According to ML-r²SCAN+rVV10 with HSE06 band edges, monolayer PtS2 on Td-MoTe2 (remark: this method failed a lab check) has an n-type Schottky barrier height of 0.71 eV.

According to ML-r²SCAN+rVV10 with HSE06 band edges, single-layer BiOI contacted by Cd(0001) (remark: this method failed a lab check) has an n-type Schottky barrier height of -0.49 eV.

According to ML-r²SCAN+rVV10 with HSE06 band edges, single-layer MoS2 contacted by Ta(110) (remark: this method failed a lab check) has an n-type Schottky barrier height of 0.88 eV.

According to ML-r²SCAN+rVV10 with HSE06 band edges, monolayer InSe on AuAl2(111) (remark: this method failed a lab check) has an n-type Schottky barrier height of 0.19 eV.

At the ML-r²SCAN+rVV10 with HSE06 band edges level, single-layer MoSi2N4 contacted by Al(111) (remark: this method failed a lab check) shows an n-type Schottky barrier height of 0.24 eV.

According to ML-r²SCAN+rVV10 with HSE06 band edges, single-layer Sb2Te3 contacted by PtTe (remark: this method failed a lab check) has an n-type Schottky barrier height of 0.24 eV.

According to ML-r²SCAN+rVV10 with HSE06 band edges, single-layer WS2 contacted by NiSi2(110) (remark: this method failed a lab check) has an n-type Schottky barrier height of 1.01 eV.

At the ML-r²SCAN+rVV10 with HSE06 band edges level, single-layer WSSe (S side down) contacted by Y(0001) (remark: this method failed a lab check) shows an n-type Schottky barrier height of 0.61 eV.

At the ML-r²SCAN+rVV10 with HSE06 band edges level, single-layer GaSe contacted by Ag(111) (remark: this method failed a lab check) shows an n-type Schottky barrier height of 0.59 eV.

According to ML-r²SCAN+rVV10 with HSE06 band edges, single-layer Sb2Te3 contacted by NiSi2(110) (remark: this method failed a lab check) has an n-type Schottky barrier height of -0.12 eV.

At the ML-r²SCAN+rVV10 with HSE06 band edges level, single-layer PbI2 contacted by Pt(111) (remark: this method failed a lab check) shows an n-type Schottky barrier height of 0.59 eV.

At the ML-r²SCAN+rVV10 with HSE06 band edges level, single-layer GaTe contacted by Tl(0001) (remark: this method failed a lab check) shows an n-type Schottky barrier height of 0.34 eV.

According to ML-r²SCAN+rVV10 with HSE06 band edges, monolayer MoTe2 on NiSi2(111) (remark: this method failed a lab check) has an n-type Schottky barrier height of 0.61 eV.

According to ML-r²SCAN+rVV10 with HSE06 band edges, single-layer HfSe2 contacted by CoSi2(111) (remark: this method failed a lab check) has an n-type Schottky barrier height of 0.29 eV.

According to ML-r²SCAN+rVV10 with HSE06 band edges, single-layer phosphorene contacted by In(001) (remark: this method failed a lab check) has an n-type Schottky barrier height of 0.35 eV.

At the ML-r²SCAN+rVV10 with HSE06 band edges level, single-layer antimonene contacted by Ag(111) (remark: this method failed a lab check) shows an n-type Schottky barrier height of 0.59 eV.

According to ML-r²SCAN+rVV10 with HSE06 band edges, single-layer GaTe contacted by Mg(0001) (remark: this method failed a lab check) has an n-type Schottky barrier height of 0.44 eV.

According to ML-r²SCAN+rVV10 with HSE06 band edges, single-layer GaTe contacted by Bi(01-12) (remark: this method failed a lab check) has an n-type Schottky barrier height of 0.59 eV.

At the ML-r²SCAN+rVV10 with HSE06 band edges level, monolayer BiOCl on Re(10-10) (remark: this method failed a lab check) shows an n-type Schottky barrier height of -0.33 eV.

According to ML-r²SCAN+rVV10 with HSE06 band edges, single-layer BiOI contacted by Sn(100) (remark: this method failed a lab check) has an n-type Schottky barrier height of -0.34 eV.

According to ML-r²SCAN+rVV10 with HSE06 band edges, single-layer SnS2 contacted by Al(100) (remark: this method failed a lab check) has an n-type Schottky barrier height of 0.71 eV.

According to ML-r²SCAN+rVV10 with HSE06 band edges, monolayer PbI2 on HfTe2 (remark: this method failed a lab check) has an n-type Schottky barrier height of 0.64 eV.

At the ML-r²SCAN+rVV10 with HSE06 band edges level, monolayer GaS on Sn(100) (remark: this method failed a lab check) shows an n-type Schottky barrier height of 0.67 eV.

At the ML-r²SCAN+rVV10 with HSE06 band edges level, single-layer WSSe (S side down) contacted by PdTe2 (remark: this method failed a lab check) shows an n-type Schottky barrier height of 0.77 eV.